The (11-20) surface plane of Hf6Cu13Ni13Pt4 intermetallic (space group #156) was studied in ML-r2SCAN meta-GGA, where its work function Φ equals 4.44 eV.